Estimates, from a fitted model

Each compound, then its ML-estimated formation enthalpy per atom [eV atom⁻¹]
Au0.95Na0.05Sn4, -0.09
Ba3Sr2Ga2O8, -2.9
Sr3ZnGeWN6, -0.8
ZrZn4S2O12, -2.0
SrBi, -0.9
Cs0.95Rb0.05O1.87, -1.0
NdH2I [No. 166], -1.0
HoPt1.46Zn0.54, -1.0
YAl4, -0.36
Zn15In2Te14Se4, -0.61
AuI3, -0.06
Na2HfF6, -3.7
CeAl6, -0.31
K3WO3N, -1.8
Ni(AlH4)2, -0.02
MnTeO3, -1.5